Machine-learning estimates, not calculations

Formula & Symmetry & Case & Theory & Remark & Result \\
\hline
4H-silicon carbide & - & complex of O at the C position and Cl at the C position (OC–ClC) & ML-predicted hybrid DFT (HSE06) & shallow levels aren't counted & transition level below conduction band (+3/+2) 1.22 eV \\
monoclinic hafnia & - & complex of interstitial Cr and Sn at the Hf position (Cr$_{\mathrm{i}}$–Sn$_{\mathrm{Hf}}$) & ML-estimated hybrid DFT (HSE06) & shallow levels aren't counted & transition level below conduction band (+4/+3) 4.57 eV \\
corundum (aluminum oxide) & - & complex of interstitial Ni and Y at the Al position (Ni$_{\mathrm{i}}$–Y$_{\mathrm{Al}}$) & ML-estimated hybrid DFT (HSE06) & shallow levels aren't counted & transition level below conduction band (+2/+1) 5.22 eV \\
HZO & Pc, #7 & complex of Sc at the Hf position and Be at the Hf position (ScHf–BeHf), ordered alloy structure & ML-estimated hybrid DFT (HSE06) & shallow levels aren't counted & transition level below conduction band (0/-1) 4.55 eV \\
bixbyite indium(III) oxide & - & complex of interstitial K and N at the O position (K$_{\mathrm{i}}$–N$_{\mathrm{O}}$) & surrogate hybrid DFT (HSE06) & shallow levels aren't counted & transition level below conduction band (+4/+3) 1.83 eV \\
2H-tungsten diselenide & P6$_{3}$/mmc, #194 & complex of interstitial Na and Ti at the W position (Na$_{\mathrm{i}}$–Ti$_{\mathrm{W}}$) & estimated hybrid DFT (HSE06) & shallow levels aren't counted & transition level below conduction band (0/-1) 1.15 eV \\
carbon & Fd$\bar{3}$m, #227 & complex of a substitutional Se dopant and a substitutional O dopant (SeC–OC) & ML-estimated hybrid DFT (HSE06) & shallow levels aren't counted & transition level below conduction band (+2/+1) 4.06 eV \\
hafnium orthosilicate & I4$_{1}$/amd, #141 & complex of Sc at the Hf position and P at the Si position (ScHf–PSi) & estimated hybrid DFT (HSE06) & shallow levels aren't counted & transition level below conduction band (-2/-4) 0.45 eV \\
c-silicon & - & complex of a substitutional Pd dopant and a substitutional C dopant (PdSi–CSi) & estimated hybrid DFT (HSE06) & shallow levels aren't counted & transition level below conduction band (0/-1) 0.19 eV \\
2H-aluminum nitride & - & complex of Si at the N position and Si at the Al position (SiN–SiAl) & ML-predicted hybrid DFT (HSE06) & shallow levels aren't counted & transition level below conduction band (+4/+2) 5.05 eV \\
zinc blende gallium(III) phosphide & - & complex of the P vacancy and W at the Ga position (VP–WGa) & ML-estimated hybrid DFT (HSE06) & shallow levels aren't counted & transition level below conduction band (+3/+2) 2.22 eV \\
zinc blende SiGe & F$\bar{4}$3m, #216 & complex of Sn at the Ge position and Bi at the Si position (SnGe–BiSi), ordered alloy structure & surrogate hybrid DFT (HSE06) & shallow levels aren't counted & transition level below conduction band (+1/-1) 0.06 eV \\
cubic yttria & - & complex of interstitial Ni and Sb at the Y position (Ni$_{\mathrm{i}}$–Sb$_{\mathrm{Y}}$) & ML-estimated hybrid DFT (HSE06) & shallow levels aren't counted & transition level below conduction band (0/-2) 1.09 eV \\
ZB gallium(III) arsenide & - & complex of Nb at the Ga position and antisite As on the Ga sublattice (NbGa–AsGa) & ML-estimated hybrid DFT (HSE06) & shallow levels aren't counted & transition level below conduction band (+2/+1) 0.79 eV \\
InGaZnO4 & P2/m & As on In's site next to As on Zn's site, an ordered alloy & surrogate hybrid DFT (HSE06) & shallow levels aren't counted & transition level below conduction band (+5/+3) 1.77 eV \\
hexagonal boron nitride & - & Ag substituting for B paired with Zn substituting for B & surrogate hybrid DFT (HSE06) & shallow levels aren't counted & transition level below conduction band (+2/+1) 5.48 eV \\
monoclinic gallium(III) oxide & - & complex of an O self-interstitial and Mo at the Ga position (O$_{\mathrm{i}}$–Mo$_{\mathrm{Ga}}$) & ML-hybrid DFT (HSE06) & shallow levels aren't counted & transition level below conduction band (+2/+1) 2.82 eV \\
monoclinic ZrO2 & P21/c & Li on Zr's site next to interstitial N & surrogate hybrid DFT (HSE06) & shallow levels aren't counted & transition level below conduction band (0/-1) 3.14 eV \\
magnesia & Fm$\bar{3}$m, #225 & complex of interstitial C and the O vacancy (C$_{\mathrm{i}}$–V$_{\mathrm{O}}$) & surrogate hybrid DFT (HSE06) & shallow levels aren't counted & transition level below conduction band (+2/+1) 3.62 eV \\
hexagonal lanthana & - & complex of Zr at the La position and Li at the La position (ZrLa–LiLa) & ML-estimated hybrid DFT (HSE06) & shallow levels aren't counted & transition level below conduction band (+1/-1) 4.04 eV \\
rutile germania & - & complex of interstitial F and Ga at the Ge position (F$_{\mathrm{i}}$–Ga$_{\mathrm{Ge}}$) & surrogate hybrid DFT (HSE06) & shallow levels aren't counted & transition level below conduction band (0/-1) 2.83 eV \\
2H-tungsten disulphide & P6$_{3}$/mmc, #194 & complex of N at the S position and Mg at the W position (NS–MgW) & ML-predicted hybrid DFT (HSE06) & shallow levels aren't counted & transition level below conduction band (0/-1) 1.27 eV \\
tetragonal STO & I4/mcm, #140 & complex of Zr at the Ti position and Cu at the Sr position (ZrTi–CuSr) & surrogate hybrid DFT (HSE06) & shallow levels aren't counted & transition level below conduction band (0/-1) 2.26 eV \\